Surrogate-model predictions

SiC (F-43m), vacancy-mediated Sc diffusion, 3C, on C's site, paired with a vacancy of C, charge +1 | surrogate HSE06 | migration barrier: 5.99 eV
sinoite (Si2N2O), Sc_Si-Sc_Si pair | estimated HSE06 | complex binding energy for total charge -2: -0.74 eV
Hf0.5Zr0.5O2 in hafnia's polar orthorhombic form, with Hf and Zr in alternate (001) planes, Ge substituting for Zr and B at a site normally held by Hf on neighbouring sites | ML-HSE06 (remark: shallow levels aren't counted) | transition level above valence band (+2/+1): 0.67 eV
HfO2, In on the Hf site paired with a Hf vacancy carrying total charge -5, monoclinic | ML-r2SCAN | kinetic barrier to long-range diffusion: 2.3 eV